About these data: all values are estimated by a machine-learned model of the named method and are neither calculated nor measured. Some random noise has been added.

Question: For the AgMg(110)/Mg-ended MgB2(0001) (aluminium diboride structure) junction incorporating 2.2 H atoms per square nanometre (remark: not checked against measurements), what is the relaxed work of separation in ML-estimated r2SCAN? Answer: 1.6 J/m2.
What does ML-estimated r2SCAN+rVV10 give for the relaxed separation work (lower of the values for leaving the impurity on the film or on the substrate) of Ag(111) on Co2Si-type Ni2Si(210) with N at 1/4 monolayer coverage trapped beneath the film (remark: this method has passed no lab check, and failed one on pairs that react)? about 2.1 J/m2.
The ML-estimated r2SCAN number for the work of separation after relaxation of the Sn(100)/LaGaO3(120) (orthorhombic perovskite structure) interface after the addition of C at an areal density of 13.5 nm^-2 (remark: not checked against measurements) is 0.05 J/m2.
Within the ML-estimated r2SCAN approximation, the relaxed separation work for molybdenum disilicide-type WSi2(001) coated with Cu(111), with B impurities at 1.1e15 cm⁻² at the boundary (remark: not checked against measurements) takes the value 2.21 J/m².
The entry for NaCl(001) (rock salt structure) coated with TiN(001), with 0.17 ML of C at the boundary (remark: not checked against measurements) records the ML-estimated r2SCAN relaxed work of adhesion as 0.2 J/m2.
With ML-estimated r2SCAN, the relaxed adhesion energy (work per area to split the interface, minimized over which surface keeps the impurity) for the Sr(111)/N-ended ε-Fe2N-type Ta2N(-12-11) interface after the addition of 5.9 H atoms per square nanometre (remark: not checked against measurements) is 1.52 J/m².
Q: What is the ML-estimated r2SCAN work of separation after relaxation for the interface between Zn(0001) and V-ended A15-type V3Si(111) containing 4.0 atoms/nm² of N (remark: not checked against measurements)? A: 1.6 J/m².
ML-estimated r2SCAN+rVV10 predicts the relaxed interfacial work of separation for the Cr(110)/orthorhombic perovskite-type LaScO3(100) interface with 6.6e14 atoms/cm² of F (remark: this method failed a lab check: a work of adhesion's change between two substrates) to be about 1.85 J/m2.
System: the interface between K(110) and rock salt-type TiN(110) containing 10.6 atoms of Cl per square nanometre (remark: this method has passed no lab check, and failed one on pairs that react); functional: ML-estimated r2SCAN+rVV10; relaxed work of separation (cost per unit area of detaching the film, with the impurity on the more favourable face): 0.9 J/m².
We consider a layer of Ni(111) on a substrate of SnO2(110) (rutile structure) with 1/2 ML of O sandwiched between them (remark: not checked against measurements), for which the ML-estimated r2SCAN relaxed work of separation (cost per unit area of detaching the film, with the impurity on the more favourable face) is 0.6 J/m².
